Properties predicted by machine learning for known or invented materials:

- PtGe$_{2}$/GaP(001) Schottky contact: ML-DFT (r2SCAN) interfacial energy 0.82 J m-2
- melt-quenched amorphous Sb–Se (27 at.% Sb and 73 at.% Se): ML-r2SCAN+D3 (remark: a learned potential made the glass) per-atom formation energy -0.07 eV atom⁻¹
- Pa$_{4}$V$_{2}$Si$_{5}$ (Ibam), Pa–V antisite pair, charge: 0: ML-DFT (r2SCAN) swap energy ΔE$_{swap}$ for two nearby atoms 1.30 eV
- AgCu$_{2}$InS$_{4}$ (I$\bar{4}$2m): ML-DFT (PBEsol) modulus of rigidity 14.1 GPa
- Ba3LaRuO6 (R-3c): ML-r2SCAN+U average electron effective mass 6.4 m_e
- Ba$_{2}$CeThN$_{4}$ (P2/m): ML-hybrid DFT (HSE06) estimated E$_{gap}$ 1.19 eV
- monoclinic ZrO$_{2}$(11$\bar{1}$)/tetragonal CuInSe$_{2}$(110) stack: ML-r2SCAN+rVV10 with HSE06 band edges valence band offset of the film with respect to the substrate -2.79 eV
- Lu2Ti2O7 (C2/m), (20-1) surface: ML-DFT (r2SCAN) IP 7.01 eV
- (113)-oriented SrLa$_{5}$Sc$_{2}$N$_{6}$ surface (P4/mmm): ML-DFT (r2SCAN) surface energy γ 0.83 J m-2
- Ce$_{3}$Sc$_{4}$O$_{12}$ (P$\bar{1}$), neutral V$_{\mathrm{O}}$ center, O-rich regime: ML-DFT (r2SCAN) defect formation enthalpy ΔH$_{f}$ 3.70 eV
- ZnNiSiO$_{4}$ (P2$_{1}$): ML-r2SCAN+U hole effective mass m$_{h}$* 7.1 m_e
- Si (Fd$\bar{3}$m), K$_{\mathrm{i}}$ center: an ML model of the study of a defect (r2SCAN, against HSE06's band edges) (remark: further charges may be stable) defect formation energy E$_{f}$ (E$_{F}$ at midgap, most favorable chemical potentials) 4.84 eV
- La2CoSnO6 (P21/c): ML-r2SCAN+U and HSE06 high-frequency dielectric constant ε$_{∞}$ 4.35
- melt-quenched amorphous TiYScSrO$_{x}$ (Ti:Y:Sc:Sr = 44:31:15:10): ML-DFT (r2SCAN) (remark: a learned potential made the glass) ε$_{s}$ 21.4
- C$_{6}$H$_{14}$ClNO$_{6}$ (P$\bar{1}$): ML-hybrid DFT (HSE06) estimated E$_{gap}$ 6.67 eV
- BaNaNiGeN (C2/m): ML-DFT (r2SCAN) bulk modulus B 46.4 GPa
- rhombohedral RbIO$_{3}$(11$\bar{2}$0)/tetragonal SrAu$_{2}$O$_{4}$(110): ML-r2SCAN+rVV10 (remark: this method failed a lab check) ideal work of separation 1.01 J m-2
- Fm-3m GeTe(110) on C2/m MnPS3(001): ML-r2SCAN+rVV10 (remark: this method failed a lab check) ideal work of separation 0.27 J m-2
- melt-quenched amorphous AlZrSrO$_{x}$ (Al:Zr:Sr = 79:12:9): ML-r2SCAN+rVV10 (remark: a learned potential made the glass) density ρ 3.60 g/cc
- 1L BiOBr/CuZn(110): ML-r2SCAN+rVV10 with HSE06 band edges (remark: this method failed a lab check) electron Schottky barrier -0.25 eV
- anti-Ruddlesden-Popper Ca$_{4}$P$_{2}$O(001) contacted by 1T-PtTe$_{2}$(0001): ML-r2SCAN+rVV10 with HSE06 band edges (remark: this method failed a lab check) electron Schottky barrier 1.37 eV
- Fm-3m ScS(100) on P63mc ZnO(10-10), fit 2: ML-r2SCAN+rVV10 (remark: this method failed a lab check) ideal work of separation 1.41 J m-2
- YCo2Zn9 (I41/amd), (001) surface: ML-DFT (r2SCAN) work function Φ 3.91 eV
- (101)-oriented Sc$_{2}$P$_{3}$N$_{7}$ surface (P$\bar{4}$2$_{1}$m): ML-DFT (r2SCAN) IP 5.62 eV
- Mn2Ta5S10 (C2221): ML-r2SCAN+rVV10 formation energy per atom -1.24 eV atom⁻¹
- LiY9VNO15 (P4mm): ML-DFT (r2SCAN) estimated E$_{gap}$ 1.46 eV
- amorphous Ti0.7Zr0.3O2 on InAs: ML-r2SCAN with hybrid band edges (remark: a learned potential made the glass; this method failed a lab check) conduction band offset (insulator relative to the semiconductor) 2.12 eV
- rhombohedral Lu$_{6}$UO$_{12}$, F$_{\mathrm{i}}$ center, under the most favorable growth conditions for the defect: ML-r2SCAN with HSE06 band edges (remark: further charges may be stable) formation energy (E$_{F}$ = E$_{g}$/2) 1.28 eV
- CsFe$_{2}$AgO$_{4}$ (P4/n), T = 300 K: ML-DFT (r2SCAN) isotopically pure lattice thermal conductivity 1.97 W/m-K
- Fm-3m MgO(100) on Pm-3m ZrRu(110): ML-r2SCAN+rVV10 (remark: this method failed a lab check) ideal work of separation 1.26 J m-2
- β-Al$_{0.25}$In$_{0.5}$Ga$_{1.25}$O$_{3}$/β-(In$_{x}$Ga$_{1-x}$)$_{2}$O$_{3}$ (x = 0.125) interface, strained to β-Al$_{0.5}$Ga$_{1.5}$O$_{3}$ (001): an ML model of a dielectric-dependent hybrid + spin-orbit coupling (remark: this method failed a lab check) valence band offset of the first layer with respect to the second layer 0.20 eV
- KBiSe2 (R-3m), (10-14) surface: ML-r2SCAN+rVV10 IP 4.80 eV